Machine-learning estimates, not calculations

Crystal; Method; Remark; Ideal work of separation [J/m2]
ThNi₂ (101̄0) on a Zr₅Si₃ (101̄0) substrate; surrogate r2SCAN+rVV10; -; 4.37
RuSi (100) on a CdTe (110) substrate; surrogate r2SCAN+rVV10; -; 1.09
Ag (111) on a Ru₇B₃ (101̄0) substrate; surrogate r2SCAN+rVV10; -; 2.76
WSi₂ (110) on a ScSi (010) substrate; surrogate r2SCAN+rVV10; -; 2.95
I4/mcm Pt3Ge(211) on P63/mmc La(0001); surrogate r2SCAN+rVV10; -; 3.96
Sc₂C (0001) on a ZrB₂ (0001) substrate; surrogate r2SCAN+rVV10; -; 6.62
ScB₂ (101̄1) on a Pd₂Ge (112̄1) substrate; surrogate r2SCAN+rVV10; -; 2.67
CuAu₃ (111) on a Cu₂GeTe₃ (121) substrate; surrogate r2SCAN+rVV10; -; 1.14
Ti₃Ge (101) on a K₃As (0001) substrate; surrogate r2SCAN+rVV10; this method failed a lab check: work of separation; 1.32
Pm-3m CoAl(100) on P63/mmc TlInS2(0001); surrogate r2SCAN+rVV10; this method failed a lab check: work of separation; 1.14
Al(001) on Ni2Si(100) (Co2Si structure); surrogate r2SCAN+rVV10; this method has passed no lab check, and failed one on pairs that react; 3.1
V₃B₂ (100) on a hexagonal C (0001) substrate; surrogate r2SCAN+rVV10; -; 1.32